Cs2Sn2S5 (cesium tin sulfide) (space group No. 15) was studied in ML-r2SCAN and r2SCAN+rVV10, where its electronic contribution to the dielectric constant equals 4.5.
Within ML-HSE, the (20-1) facet of C8H6N6NiZn (space group No. 15) (from the bulk band edges) is found to have a VBM depth below vacuum of 7.6 eV.
Zr5Ge2C3 (space group No. 166) was studied in ML-r²SCAN, where its shear elastic modulus equals 112 GPa.
an Au3Al electrode on a-ZrO2, with 4.5 O/nm² at the interface was studied in ML-r²SCAN (remark: a learned potential made the glass), where its work of separation W_sep without relaxation equals 4.1 J/m2.
amorphous B84Fe11P5 was studied in ML-r²SCAN (remark: a learned potential made the glass), where its energy of formation equals 0.1 eV/atom.
Within ML-r²SCAN, La3MnInS7 (space group P63) is found to have an electron band mass of 6 m₀.
Within ML-r2SCAN with HSE06 band edges, Ca_i in Ca3Ti2O7 (calcium titanium oxide) (space group No. 139) (in the growth that favours it most) (remark: further charges may be stable) is found to have a formation energy ΔEf with the Fermi level at the center of the bandgap of -0.6 eV.
Within ML-r²SCAN, the Be_Cu + Cu_Be antisite pair in BeCu2O3 (beryllium copper oxide) (space group No. 59) (charge: 0) is found to have an E_f (close antisite pair) of 1.0 eV.
Li2FeF4 (space group Cmmm) (at 300 K) was studied in ML-r2SCAN+U, where its lattice thermal conductivity κl in the absence of isotopic disorder equals 3.2 W m⁻¹ K⁻¹.
the Zr-Rh-Cu compound Zr3Rh4Cu (space group No. 47) was studied in ML-r²SCAN, where its bulk modulus B equals 185 GPa.
cobalt monogermanide (100) on an yttrium hexaboride (111) substrate, coincidence cell 2 was studied in ML-r2SCAN+rVV10 (remark: this method failed a lab check), where its work of separation equals 2.3 J/m2.
Within ML-r²SCAN, Co3SiNi2Sb12P2 (space group No. 8) is found to have a plasma energy of 2.4 eV.
glassy Hf33.5W6.4O8.4N51.7 was studied in ML-r²SCAN (remark: a learned potential made the glass), where its static dielectric constant ε0 equals 25.
Within ML-r2SCAN+rVV10, TlNbV2O8 (thallium niobium vanadium oxide) (space group No. 62) is found to have a formation enthalpy of -2.5 eV/atom.
Within ML-r2SCAN+rVV10, W2MoI6O5 (space group No. 69) is found to have a formation enthalpy of -1.2 eV/atom.
Ge in dilute solid solution in Sb (antimony) (space group No. 166) was studied in ML-r2SCAN+rVV10, where its dissolution energy from the elemental solute equals 0.3 eV.
RbGdS2 (rubidium gadolinium sulfide) (space group No. 166) was studied in ML-r²SCAN, where its shear elastic modulus equals 28 GPa.
The (130) surface of Ti4GaC2 (space group Cmcm) was studied in ML-BEEF-vdW, on RPBE's structures, where its E_ads(H) from BEEF-vdW equals -1.1 eV.
Within an ML model of a learned potential, glassy silicon lanthanum titanium oxide (Si0.63La0.3Ti0.07O1.85) is found to have a mass density (ρ) of 3.6 g cm⁻³.
Within ML-r2SCAN+rVV10, cesium fluoride (100) on a 4H silicon carbide (11-20) substrate (remark: this method failed a lab check) is found to have a work of separation of 1.2 J/m2.
Within ML-r²SCAN, the cadmium telluride (110)–La5Si3 interface is found to have an interfacial energy γ of -1.4 J/m2.
Within ML-r2SCAN+rVV10, the palladium monosilicide (111)/palladium(001) interface (remark: this method failed a lab check) is found to have a work of separation of 4.0 J/m2.
Within ML-r2SCAN+rVV10, CsAsO2 (space group Pbcm) is found to have a formation enthalpy of -1.7 eV/atom.
Within ML-r²SCAN, UNb2C3 (uranium niobium carbide) (space group No. 71) is found to have a resistivity ρ at 300 K of 45 μΩ·cm.